Surrogate-model predictions

A Ta_Hf-F_i pair in monoclinic ordered Hf0.5Zr0.5O2 (#7) (ordered alloy) was studied in ML-HSE06 hybrid DFT (remark: shallow levels aren't counted), where its transition level ε(0/-) measured from the VBM equals 4.74 eV.
As on N's site next to As on N's site in wurtzite AlN (P63mc) was studied in estimated HSE06 hybrid DFT (remark: shallow levels aren't counted), where its transition level ε(3+/2+) measured from the VBM equals 0.29 eV.
An Al_Hf-N_i pair in monoclinic HfO2 (#14) was studied in ML-predicted HSE06 hybrid DFT (remark: shallow levels aren't counted), where its transition level ε(+/0) measured from the VBM equals 2.59 eV.
Within ML-predicted HSE06 hybrid DFT, O on N's site next to interstitial Li in beta-Si3N4 (P63/m) (remark: shallow levels aren't counted) is found to have a transition level ε(2+/0) measured from the VBM of 2.75 eV.
Within estimated HSE06 hybrid DFT, a Si_O-Ti_Zr pair in monoclinic ZrO2 (#14) (remark: shallow levels aren't counted) is found to have a transition level ε(4+/2+) measured from the VBM of 2.67 eV.
Within ML-predicted HSE06 hybrid DFT, a Li_Al-Mg_Al pair in rhombohedral perovskite AlLaO3 (remark: shallow levels aren't counted) is found to have a transition level ε(2-/3-) measured from the VBM of 1.17 eV.
Within estimated HSE06 hybrid DFT, a K_Ga-V_Ga pair in wurtzite GaN (#186) (remark: shallow levels aren't counted) is found to have a transition level ε(+/0) measured from the VBM of 0.91 eV.
An Ag_Si-Ag_Si pair in Si-I was studied in surrogate HSE06 hybrid DFT (remark: shallow levels aren't counted), where its transition level ε(0/-) measured from the VBM equals 0.68 eV.
Within estimated HSE06 hybrid DFT, P on Al's site next to Y on Al's site in θ-Al2O3 (C2/m) (remark: shallow levels aren't counted) is found to have a transition level ε(2+/0) measured from the VBM of 4.27 eV.
A pair made of a silver-on-beryllium substitution and a zinc-on-beryllium substitution in bromellite (beryllium oxide) was studied in surrogate HSE06 hybrid DFT (remark: shallow levels aren't counted), where its transition level ε(2+/+) measured from the VBM equals 0.26 eV.
A P_C-V_Si pair in 4H-SiC was studied in estimated HSE06 hybrid DFT (remark: shallow levels aren't counted), where its transition level ε(+/0) measured from the VBM equals 0.45 eV.
Within surrogate HSE06 hybrid DFT, a Mg_Sn-Na_Sn pair in cassiterite (SnO2) (remark: shallow levels aren't counted) is found to have a transition level ε(+/0) measured from the VBM of 0.48 eV.